Estimated by a model fitted to DFT

[ML-predicted HSE06] zinc-blende SiGe, nearest-neighbor pair of a vacant germanium site and a tin atom occupying a silicon site, an ordered alloy: binding energy for E_F pinned at mid-gap = 1.2 eV
[ML-HSE06] zinc-blende GaAs, W on the Ga sublattice with a single Mg atom replacing Ga as its nearest neighbour (remark: shallow levels aren't counted): ε(+2/+1) − E_V = 0.42 eV
[surrogate HSE06] HfSiO4 [I41/amd], germanium in place of one silicon atom paired with zinc at a hafnium site: binding energy of the -4 complex = -0.94 eV
[estimated HSE06] monoclinic HfO2 [P21/c], Mn on the Hf sublattice immediately neighbouring a single W atom replacing Hf: pair binding energy (Mn_Hf(-3) + W_Hf(-1) → Mn_Hf–W_Hf(-4)) = -0.45 eV
[ML-estimated HSE06] diamond cubic Si [Fd-3m], P on the Si site next to interstitial Cu (remark: shallow levels aren't counted): E(+1/0) − E_VBM = 0.74 eV
[ML-HSE06] 2H-AlN, interstitial C beside Ge substituting for Al (remark: shallow levels aren't counted): transition level for -1/-3 relative to the VBM = 5.33 eV
[ML-predicted HSE06] 4H-SiC, extra, interstitial Cr atom beside Al in place of one Si atom: neutral-state association energy = 3.14 eV
[ML-predicted HSE06] bixbyite Sc2O3, interstitial carbon beside strontium on the scandium site (remark: shallow levels aren't counted): -2/-3 charge-state transition energy above the VBM = 4.37 eV
[estimated r2SCAN] TiN [Fm-3m], Li hopping via vacancies, rock-salt, on N's site, paired with a vacancy of N: diffusion barrier = 3.9 eV
[estimated HSE06] α-Al2O3 [R-3c], Mo_Al-Li_i pair: binding energy (positive if they attract) (Mo_Al(-1) + Li_i(-1) → Mo_Al–Li_i(-2)) = 1.8 eV
[ML-HSE06] wurtzite ZnO [P63mc], nearest-neighbor pair of Ta substituting for Zn and substitutional N on the O sublattice: complex binding energy with E_F at the valence band's top = -0.65 eV
[ML-estimated HSE06] α-quartz SiO2, single Ga atom replacing Si directly beside Ga on the O sublattice: complex binding energy for total charge +2 = 4.68 eV
[ML-estimated HSE06] cubic GaP, O on the P sublattice with P on the Ga sublattice as its nearest neighbour (remark: shallow levels aren't counted): transition level above valence band (+1/0) = 1.62 eV
[ML-HSE06] ZrSiO4, interstitial In atoms in the +1 charge state, zircon-type: activation energy for migration = 0.2 eV
[ML-predicted r2SCAN] AlAs, As-site N with an adjacent As vacancy in the -2 charge state, zinc-blende: hopping barrier for long-range diffusion = 2.63 eV
[ML-estimated HSE06] bixbyite In2O3, Ga-on-In substitution as a nearest neighbour of Ta on the In sublattice: binding energy (positive if they attract) (Fermi level at the conduction band's bottom) = 0.12 eV
[ML-estimated HSE06] In0.5Ga0.5As, with In and Ga in alternate (001) planes (the real alloy is mostly random), Ca_Ga-Si_Ga complex: complex binding energy for total charge 0 = 0.35 eV
[surrogate HSE06] zinc-blende ZnTe, O_Te–V_Te pair, q = 0: rate-limiting migration barrier = 2.11 eV
[ML-estimated HSE06] zinc-blende InP [F-43m], Ga atom occupying a P site paired with N on the P site (remark: shallow levels aren't counted): transition level above valence band (-1/-2) = 1.14 eV
[surrogate HSE06] C [Fd-3m], interstitial Fe atom as a nearest neighbour of the C interstitial (remark: shallow levels aren't counted): transition level above valence band (+2/+1) = 0.21 eV
[surrogate HSE06] hexagonal La2O3, Be_La-Ge_La pair: binding energy associated with Be_La(-2) + Ge_La(-3) → Be_La–Ge_La(-5) = -0.06 eV
[surrogate HSE06] zinc-blende ZnS [F-43m], complex of a tantalum atom occupying a zinc site and tellurium replacing a sulfur atom (remark: shallow levels aren't counted): (0/-1) level measured from the valence band maximum = 3.04 eV
[surrogate HSE06] alpha-GaN, Se_N-Ga_i pair (remark: shallow levels aren't counted): transition level above valence band (+1/0) = 3.16 eV
[surrogate hybrid DFT (HSE06)] β-silicon nitride, complex of Zr on the Si site and interstitial vanadium: binding energy (positive if they attract) (Zr_Si(-1) + vanadium_i(-1) → Zr_Si–vanadium_i(-2)) = 1.11 eV
[ML-predicted HSE06] Hf0.5Zr0.5O2 in hafnia's polar orthorhombic form, with Hf and Zr in alternate (001) planes, nearest-neighbour pair of Ta at a site normally held by Hf and one Cu atom in place of a host Hf atom (remark: shallow levels aren't counted): -2/-3 level relative to the VBM = 5.14 eV
[estimated r²SCAN] tetragonal SnO2 [#136], interstitial vanadium diffusion, rutile, q = +2: migration barrier = 1 eV
[ML-predicted HSE06] bulk hexagonal BN, nearest-neighbor pair of a B_N substitution and Ag substituting for B (remark: shallow levels aren't counted): location of ε(-2/-3) above the valence band edge = 5.45 eV
[ML-HSE06] InGaZnO4 [P2/m], Re occupying one Ga site with a single O atom replacing In as its nearest neighbour, an ordered alloy (remark: shallow levels aren't counted): +2/+1 level, VBM-referenced = 2.09 eV
[estimated HSE06] monoclinic ZrO2, complex of a Ba_Zr substitution and a H_i interstitial: complex binding energy, Ba_Zr(-2) + H_i(+1) → Ba_Zr–H_i(-1) = 0.71 eV
[ML-r2SCAN] TiO2, +1 state of As(O) diffusing via V(O), rutile: kinetic barrier to long-range diffusion = 1.85 eV
[surrogate r2SCAN] germanium, 0 state of Co on Ge moving with a neighbouring V_Ge: activation energy for migration = 0.79 eV
[ML-HSE06] rhombohedral LaAlO3, Re on La's site next to Ti on Al's site: binding energy (attraction positive) for Re_La(-2) + Ti_Al(0) → Re_La–Ti_Al(-2) = 0.59 eV